Estimates, from a fitted model

So the ML-estimated Poisson's ratio of HfZrC2 is 0.18.

So the ML-estimated bulk modulus B of KLa6ScMo8O29 is 105 GPa.

So the ML-estimated highest phonon frequency of C2/m Sr₂FeSO₆ is 1026 cm⁻¹.

So the ML-estimated static dielectric constant ε(0) of EuO₃ is 16.8.

So the ML-estimated band gap E_g of Cu₂ZnSn₀.₁₅Ge₀.₈₅Se₄ is 1.59 electronvolts.

So the ML-estimated highest phonon frequency of Li16Mn3C4Se4N4 is 1104 cm⁻¹.

So the ML-estimated enthalpy of formation of DyAuO₃ is -2.2 eV/atom.

So the ML-estimated refractive index of BaMg₃TiP₄ is 2.97.

So the ML-estimated Debye temperature Θ_D of La₂.₇Ce₀.₃Ni₁.₈₉Sn₇ is 210 kelvins.

So the ML-estimated band gap E_g of RbGaO₁Se₁ is 2.40 electronvolts.

So the ML-estimated Debye temperature Θ_D of Pr16Pt10Au3 is 220 kelvins.

So the ML-estimated lattice constant a of Al₁.₉Cu₀.₁Hf (Fd3̄m) is 4.968 Å.

So the ML-estimated enthalpy of formation of Li₂RhS₄ is -0.9 eV/atom.

So the ML-estimated Poisson's ratio of Li2CaCrN3 is 0.26.

So the ML-estimated shear modulus of ReAl2 is 113 GPa.

So the ML-estimated m_e* of Zr₀.₄₅Mn₀.₄₃₅Zn₁.₀₁₅In₁.₁O₄ is 0.365 m₀.